{"compound": "tetragonal Ag2CdGeSe4", "space_group": "No. 82", "system": "temperature: 300 K", "method": "ML-r2SCAN", "thermal-conductivity-weighted median phonon group velocity [km/s]": 1.156}
{"compound": "monoclinic La12Co5S", "space_group": "No. 12", "method": "ML-r2SCAN+rVV10", "Pugh's ratio B/G": 2.92}